These calculated values have been blurred a little, so none is exact

According to approximate HSE06, the As-Cd pair (As$_{\mathrm{N}}$–Cd$_{\mathrm{Ga}}$) in hexagonal gallium mononitride (remark: As_N–Cd_Ga can rearrange into a lower defect) has a binding energy for neutral pair from neutral constituents (isolated defects minus complex) of 1 eV.
According to approximate HSE06, Ca on Hf's site next to W on Hf's site in monoclinic HfO2 (P21/c) (remark: some electrons of W_Hf(-3) may be the host's own) has a binding energy for n-type limit, E$_F$ = E$_c$ (isolated defects minus complex) of -0.41 eV.